Estimates, from a fitted model

# ML-estimated transverse sound velocity [km·s⁻¹]; ML-estimated hardness [GPa]
Ge2BS (space group P63/mmc) is 2.99 5.6
Zn3Sn2 is 2.03 2.66
cubic FeCr0.19Mn1.71O4 (space group Fd-3m) is 3.35 8.1
SrC0.9Cd0.1O3 is 2.72 2.91
AgF0.95Cl0.05 is 1.28 0.54
Ag2CS is 1.35 1.11
hexagonal Cr2IrC (space group P6_3/mmc) is 3.27 8.8
Ca0.6Mg0.4SO4 is 3.48 3.49
KAl2Ru2 is 2.73 5.2
FeNi2 is 3.10 1.45
EuCo0.3Ni1.7As2 is 2.20 3.87
Ir3As is 2.52 6.5
hexagonal F2 (space group P6_3/mmc) is 1.40 0.53
Rb0.4Cs0.6I is 1.23 0.153
La3Y3Ti3PbO16 is 3.23 6.8
trigonal Ba(AlSn)2 (space group P-3m1) is 2.24 2.88
Ti2ScC is 4.10 5.8
VSnRh3 is 2.61 4.82
ScMo2 is 2.73 5.5
Cs2SnBi4Se8 is 1.48 0.89
Y(RbS)3 is 1.89 0.95
FeIr2Se4 is 2.07 3.61
tetragonal LiPrTe2 (space group I-42d) is 1.90 1.76